Surrogate-model predictions

Compound  Space group  Case  Functional  Result
HfSiO4  I41/amd  K on Hf's site next to Mg on Si's site  ML-HSE06  binding energy (positive if they attract) (K_Hf(0) + Mg_Si(0) → K_Hf–Mg_Si(0)) 2 eV
α-Al2O3  -  complex of tin in place of one aluminum atom and an extra, interstitial oxygen atom  ML-estimated HSE06  binding energy for Sn_Al(+1) + O_i(-2) → Sn_Al–O_i(-1) 1.35 eV
bixbyite In2O3  -  complex of Ge occupying one In site and a single Ag atom replacing In at nearest-neighbour separation  ML-estimated HSE06  binding energy (positive if they attract) (Ag_In(0) + Ge_In(+1) → Ag_In–Ge_In(+1)) 0.33 eV
wurtzite GaN  P63mc  substitutional iron on the gallium sublattice paired with a Ni_i interstitial  ML-predicted HSE06  binding energy (positive if they attract) (Fe_Ga(0) + Ni_i(+2) → Fe_Ga–Ni_i(+2)) 0.17 eV
2H-WS2  P63/mmc  complex of a Cu atom occupying a W site and a K_W substitution  ML-predicted HSE06  fixed-charge binding energy (q = -2) 1.31 eV
Hf0.5Zr0.5O2 in hafnia's polar orthorhombic form, with Hf and Zr in alternate (001) planes  -  W_Zr-Zn_Hf pair  ML-predicted HSE06  binding energy (positive if they attract) (W_Zr(-3) + Zn_Hf(-2) → W_Zr–Zn_Hf(-5)) -0.5 eV
sinoite (Si2N2O)  -  interstitial Mn with Re at a site normally held by Si as its nearest neighbour  estimated HSE06  energy lowering upon pairing, Re_Si(+2) + Mn_i(+2) → Re_Si–Mn_i(+4) -1.67 eV
diamond-cubic Ge  Fd-3m  Sb_Ge-Cr_i pair  ML-estimated HSE06  Fermi-level-dependent binding energy at the conduction band's bottom 0.15 eV
α-quartz SiO2  P3221  1NN complex of Ga at a site normally held by Si with a single C interstitial  ML-HSE06  fixed-charge binding energy (q = 0) 1.67 eV
monoclinic HfO2  P21/c  interstitial cobalt beside barium replacing a hafnium atom  ML-predicted HSE06  binding energy for Ba_Hf(0) + Co_i(+3) → Ba_Hf–Co_i(+3) 0.37 eV
silicon  -  iron interstitial beside a vacant silicon site  estimated HSE06  binding energy (positive if they attract) (v_Si(0) + Fe_i(+1) → v_Si–Fe_i(+1)) 1.51 eV
3C-SiC  -  first-neighbour pair formed by one N atom in place of a host C atom and the Sc_C substitutional defect  ML-predicted HSE06  binding energy (positive if they attract) (Fermi level at the conduction band's bottom) 0.87 eV
rhombohedral LaAlO3  -  O at an interstitial site paired with substitutional Fe on the Al site at nearest-neighbour distance  ML-estimated HSE06  energy lowering upon pairing, Fe_Al(0) + O_i(-2) → Fe_Al–O_i(-2) 0.53 eV
wurtzite AlN  P63mc  nearest-neighbour configuration of one Ti atom in place of a host Al atom and P at a site normally held by N  ML-predicted HSE06  fixed-charge binding energy for P_N(+1) + Ti_Al(+1) → P_N–Ti_Al(+2) -0.34 eV
zinc-blende GaAs  -  complex of substitutional Mo on the Ga sublattice and Se substituting for As  ML-HSE06  pair binding energy at total charge +1 0.27 eV
cubic BN  -  substitutional Sb on the B site in the first coordination shell of substitutional W on the B site  ML-predicted HSE06  charge-neutral pair binding energy 1.41 eV
sphalerite ZnSe  -  1NN complex of the Al-on-Zn substitution with a single Ta atom replacing Zn  ML-estimated HSE06  charge-conserving binding energy for Al_Zn(+1) + Ta_Zn(+1) → Al_Zn–Ta_Zn(+2) -0.23 eV
B4 ZnO  -  Sn_Zn-Li_i pair  ML-estimated HSE06  binding energy (positive if they attract) (Sn_Zn(+2) + Li_i(+1) → Sn_Zn–Li_i(+3)) -0.95 eV
zinc-blende InP  -  La_In substitutional defect with one Sn atom in place of a host In atom as its nearest neighbour  surrogate HSE06  neutral complex dissociation energy 0.03 eV
zinc-blende ZnTe  -  substitutional Be on the Zn site and a single Zn interstitial on neighbouring sites  ML-estimated HSE06  binding energy at E_F = mid-gap 0.26 eV
cubic ZnS  -  Na_Zn-Co_i complex  estimated HSE06  neutral binding energy 3.86 eV
hexagonal La2O3  -  1NN complex of Fe occupying one La site with a single W atom replacing La  surrogate HSE06  binding energy of the pair in charge state -5 0.1 eV
monoclinic ZrO2  P21/c  nearest-neighbour pair of one P atom in place of a host O atom and Ga substituting for Zr  surrogate HSE06  association energy for Ga_Zr(-1) + P_O(+5) → Ga_Zr–P_O(+4) 3.11 eV
zinc-blende GaSb  -  Cu at a Ga site paired with a H_i interstitial  surrogate HSE06  binding energy (positive if they attract) (between neutral defects) 1.41 eV